| Formula | Symmetry | Method | ρ(300 K) [μΩ cm] |
|---|---|---|---|
| ScTe | Fm-3m | ML-r2SCAN | 63 |